Machine-learning estimates, not calculations

TmTl (111) covered by MgB2 (10-10) | surrogate r2SCAN+rVV10 | work of separation 2.88 J/m²
CsN3 (112) covered by Cs (100) | surrogate r2SCAN+rVV10 (remark: this method failed a lab check: work of separation) | work of separation 0.39 J/m²
Cmcm NiB(110) on R32 Ni3S2(10-11) | surrogate r2SCAN+rVV10 | work of separation 2.62 J/m²
Cmc21 Cs2Se3(110) on Pnma BiF3(101) | surrogate r2SCAN+rVV10 | work of separation 0.61 J/m²
Cu (111)/Mo-terminated Mo2B (001) | surrogate r2SCAN+rVV10 (remark: this method has passed no lab check, and failed one on pairs that react) | work of separation 4.02 J/m²
ZrNi3 (10-10) covered by CoSi2 (111) | surrogate r2SCAN+rVV10 | work of separation 4.19 J/m²
TaNi2 (001) covered by Ni3Sn4 (001) | surrogate r2SCAN+rVV10 | work of separation 3.17 J/m²
cubic CdS (110) covered by Ni3Sn4 (20-1) | surrogate r2SCAN+rVV10 (remark: this method failed a lab check: work of separation) | work of separation 0.96 J/m²